Surrogate-model predictions

Task: estimate the ML-r2SCAN+rVV10 result for hexagonal Re(0001)/cubic LaSe(100).
Answer: separation work 2.07 J m-2

Q: What does ML-r2SCAN+rVV10 give for P6422 TaSi2(0001) on Fddd TiSi2(010)?
A: The separation work is 4.22 J m-2.